# ML estimates for real and hypothetical materials (not calculations)

Calculations on amorphous Si0.73Al0.14Ta0.13O1.15N0.57 with ML-HSE06 (remark: a learned potential made the glass) yield a predicted gap with tail states of 3.61 eV.
With ML-HSE06, we obtain for amorphous Ta0.53Si0.29Y0.1Sc0.08O1.89N0.19 (remark: a learned potential made the glass) a predicted gap with tail states of 4.25 eV.
With ML-HSE06, we obtain for amorphous Al2O3-SiO2-Ta2O5 (molar ratio 32.6:55.1:12.3) (remark: a learned potential made the glass) a predicted gap with tail states of 5.07 eV.
Calculations on amorphous Si0.65Sc0.35O1.37N0.3 with ML-HSE06 (remark: a learned potential made the glass) yield a predicted gap with tail states of 4.53 eV.